- Zn3TlAlO6 (P-42m, tetragonal): ML-HSE06 high-frequency dielectric constant 3.92
- ZrGaFe7Ru7 (Cm): ML-r2SCAN ΔEf -0.07 eV per atom
- takedaite (Ca3(BO3)2), Si(B): ML-r2SCAN with HSE06 band edges (remark: further charges may be stable) (+/0) CTL above the VBM 3.44 eV
- melt-quenched amorphous WHfMgOx (W:Hf:Mg = 48:38:14): ML-r2SCAN with HSE06's shift (remark: a learned potential made the glass; this method failed a lab check) predicted optical band gap (Tauc) 4.24 eV